Estimates, from a fitted model

# ML-estimated average atomic volume [Å³ per atom]; ML-estimated shear modulus [GPa]; ML-estimated polycrystalline bulk modulus [GPa]
Ba2LaOsO6 (Fm-3m) 15.5, 51, 127
CsCa3As3H8O15 12.4, 21.3, 43.7
PrMnSn 24, 33.8, 62
Ni2Si5O2F4 14.1, 40.1, 69
RbNb4O5F 13.6, 86, 148
Pr2Mn3As4S12 22, 23.0, 46.5
EuSiPd2 19.0, 33.6, 92
Cd2Mn(OH)6 9.4, 24.1, 53
Li2Ta7H27N9 8.8, 25.4, 43.6
Cs4FeAs2S8 32, 7.8, 17.6
Ho3Fe5O12 (Ia-3d) 11.8, 74, 162
Cr2Zn2H2OF10 10.9, 34.0, 70
ScGa(BO3)2 9.2, 95, 178
SbH5C5NClO4 12.0, 7.6, 13.0